Estimates for ideal, clean interfaces

| Compound | Theory | Remark | Work of separation [J/m²] |
|---|---|---|---|
| Bi(0001) on C54-structured TiSi₂(001) | ML-estimated r2SCAN+rVV10 | this method has passed no lab check, and failed one on pairs that react | 1.01 |
| P63/mmc Ti2AlN(0001) on Cmcm NiB(010) | ML-estimated r2SCAN+rVV10 | - | 4.78 |
| BaMg₂P₂(0001) deposited on TlBr(110) | ML-estimated r2SCAN+rVV10 | - | 0.65 |
| TiAl₃(112) deposited on SiGe(110) | ML-estimated r2SCAN+rVV10 | this method failed a lab check: work of separation | 2.42 |
| t-ZrO₂(100) deposited on PrAlO₃(011̄2) | ML-estimated r2SCAN+rVV10 | - | 1.87 |
| Lu₂WO₆(101) deposited on GaP(110) | ML-estimated r2SCAN+rVV10 | - | 0.93 |
| SrPd₅(0001) deposited on SmSF(001) | ML-estimated r2SCAN+rVV10 | this method failed a lab check: work of separation | 1.66 |
| W(110) on B-terminated MgB₂(101̄4) | ML-estimated r2SCAN+rVV10 | this method has passed no lab check, and failed one on pairs that react | 3.55 |
| bixbyite-type Pr₂O₃(110) deposited on InGaP₂(112) [zincblende (110)] | ML-estimated r2SCAN+rVV10 | - | 1.45 |
| Fm-3m Al(100) on I4/mcm Mo5Ge3(110) | ML-estimated r2SCAN+rVV10 | - | 3.23 |
| HfMo₂(110) deposited on V₃S(110) | ML-estimated r2SCAN+rVV10 | - | 4.23 |
| V₅Si₃(101) deposited on LuMg(111) | ML-estimated r2SCAN+rVV10 | - | 3.3 |
| Nb(100) deposited on PbTe(110) | ML-estimated r2SCAN+rVV10 | this method failed a lab check: work of separation | 2.08 |
| HfB₁₂(100) deposited on Ge₂ON₂(110) | ML-estimated r2SCAN+rVV10 | this method failed a lab check: work of separation | 2.95 |
| TiSi₂(001) (Cmcm) deposited on P(010) | ML-estimated r2SCAN+rVV10 | this method failed a lab check: work of separation | 0.73 |
| Pd₄S(100) deposited on BaSiN₂(010) | ML-estimated r2SCAN+rVV10 | this method failed a lab check: work of separation | 0.88 |
| Nb₃B₄(001) deposited on RbPrSe₂(0001) | ML-estimated r2SCAN+rVV10 | this method failed a lab check: work of separation | 0.41 |
| Ce(111) on B-terminated TiB₂(0001) | ML-estimated r2SCAN+rVV10 | this method has passed no lab check, and failed one on pairs that react | 4.98 |
| LiPb(112̄0) deposited on HfSi(001) | ML-estimated r2SCAN+rVV10 | - | 1.43 |
| tetragonal MoO₂(001) deposited on TiTc(100) | ML-estimated r2SCAN+rVV10 | - | 3.44 |
| CuAu(110) deposited on Nb₃B₂(100) | ML-estimated r2SCAN+rVV10 | - | 3.5 |
| Fm-3m Pt(100) on Cmcm Zr3AlN(010) | ML-estimated r2SCAN+rVV10 | - | 6.22 |
| AgGaTe₂(101) deposited on Ba₄As₂O(110) | ML-estimated r2SCAN+rVV10 | - | 0.89 |
| HgF₂(110) deposited on trigonal Si₃N₄(101̄0) | ML-estimated r2SCAN+rVV10 | - | 2.7 |